Machine-learning estimates, not calculations

α-Al2O3, single Fe atom replacing Al in the first coordination shell of a single I atom replacing O | ML-estimated HSE06 | binding energy (positive if they attract) (Fe_Al(-1) + I_O(-1) → Fe_Al–I_O(-2)) 1.55 eV
4H-SiC (P63mc), Cr_C-N_Si complex | surrogate HSE06 (remark: shallow levels aren't counted) | energy of the +3/+2 transition above the valence band top 0.24 eV
monoclinic HfO2, Cu_Hf substitution next to an extra, interstitial Ni atom | ML-predicted HSE06 (remark: shallow levels aren't counted) | location of ε(0/-1) above the valence band edge 2.37 eV
monoclinic ZrO2, 1NN complex of an extra K atom between lattice sites with an extra O atom between lattice sites | estimated HSE06 | binding energy (positive if they attract) (Fermi level at the conduction band's bottom) 0.7 eV
hexagonal GaN, Ca on Ga's site next to W on Ga's site | ML-predicted HSE06 (remark: shallow levels aren't counted) | transition level above valence band (+2/+1) 1.71 eV